Machine-learning estimates, not calculations

estimated HSE06 run on baddeleyite-type hafnium(IV) oxide, complex formed by a fluorine atom occupying an oxygen lattice site and the carbon interstitial finished: pair binding energy (positive if bound) for F_O^{+1} + C_i^{+1} → (F_O-C_i)^{+2} = -0.11 eV